Estimates for ideal, clean interfaces

## Fm-3m Li3Sb(111) on R-3 CaMgC2O6(10-14)
surrogate r2SCAN+rVV10 results
ideal work of separation (W_sep): 0.78 J/m2

## P63/mmc Dy(0001) on Pm-3m YbHg(110)
surrogate r2SCAN+rVV10 results
ideal work of separation (W_sep): 1.92 J/m2